ML estimates for possibly hypothetical materials (not simulated directly).

[ML-r²SCAN+rVV10] Cd6Te5S (#8), V(Cd)^{0} defect, Cd-rich growth conditions: energy of formation = 2.67 eV
[ML-DFT (r2SCAN)] intermetallic La2Mg4Zn18Fe9 (#71), V(Fe)^{0} defect, Fe-rich growth conditions: energy of formation = 0.84 eV
[ML-DFT (r2SCAN)] Mg5B6O2 (#166), V(O)^{0} defect, O-rich growth conditions: energy of formation = 6.58 eV
[ML-DFT (r2SCAN)] CuAl2Se4 (copper aluminum selenide) (#121), V(Se)^{0} defect, Se-rich growth conditions: energy of formation = 1.74 eV
[ML-DFT (r2SCAN)] Ni2VGe (nickel vanadium germanide) (#225), Vac(V)^{0} defect, V-rich growth conditions: energy of formation = 0.16 eV
[ML-DFT (r2SCAN)] Ba3Pr3Cu4Rh (R-3m), neutral Cu vacancy, Cu-rich: energy of formation = 0.38 eV
[ML-DFT (r2SCAN)] K3DySb2O6 (P-3m1), neutral O vacancy, O-rich: energy of formation = 4.34 eV
[ML-DFT (r2SCAN)] Zr3O7 (#11), V(O)^{0} defect, O-rich growth conditions: energy of formation = 0.83 eV
[ML-DFT (r2SCAN)] RhBaBN (#129), V(Rh)^{0} defect, Rh-rich growth conditions: energy of formation = 1.18 eV
[ML-r²SCAN+rVV10] CsIn5S8 (cesium indium sulfide) (#12), V(In)^{0} defect, In-rich growth conditions: energy of formation = 4.26 eV
[ML-DFT (r2SCAN)] intermetallic Ca2Ru3Zn (#123), V(Zn)^{0} defect, Zn-rich growth conditions: energy of formation = 1.55 eV
[ML-r²SCAN+rVV10] Li4ICl3O12 (P63/mcm), neutral I vacancy, I-rich: energy of formation = 3.65 eV
[ML-DFT (r2SCAN)] ZnMg2N2 (zinc magnesium nitride) (#164), V(N)^{0} defect, N-rich growth conditions: energy of formation = 2.24 eV
[ML-DFT (r2SCAN)] Gd4Zr3O12 (gadolinium zirconium oxide) (#1), V(Zr)^{0} defect, Zr-rich growth conditions: energy of formation = 14.87 eV
[ML-DFT (r2SCAN)] Zr2SiN4 (#14), V(N)^{0} defect, N-rich growth conditions: energy of formation = 3.42 eV
[ML-DFT (r2SCAN)] Ca3UN4 (calcium uranium nitride) (#13), V(N)^{0} defect, N-rich growth conditions: energy of formation = 2.98 eV
[ML-DFT (r2SCAN)] Mg3Au4Ge (magnesium gold germanide) (#166), V(Au)^{0} defect, Au-rich growth conditions: energy of formation = 0.27 eV
[ML-DFT (r2SCAN)] NdNiAs (Pnma), neutral As vacancy, As-rich: energy of formation = 4.02 eV
[ML-DFT (r2SCAN)] intermetallic Y2Pd (#140), V(Pd)^{0} defect, Pd-rich growth conditions: energy of formation = 2.40 eV
[ML-DFT (r2SCAN)] intermetallic ScHf7Pt8Ag8 (#216), V(Hf)^{0} defect, Hf-rich growth conditions: energy of formation = 2.63 eV
[ML-r²SCAN+rVV10] Cu2CdGeTe2S2 (C2), neutral S vacancy, S-rich: energy of formation = 2.12 eV
[ML-DFT (r2SCAN)] Sr3PtTe4 (strontium platinum telluride) (#166), V(Te)^{0} defect, Te-rich growth conditions: energy of formation = 1.88 eV
[ML-DFT (r2SCAN)] Y3Ga2N (P-4), neutral Ga vacancy, Ga-rich: energy of formation = 2.07 eV
[ML-DFT (r2SCAN)] ZrAl2 (Fd-3m), neutral Zr vacancy, Zr-rich: energy of formation = 3.26 eV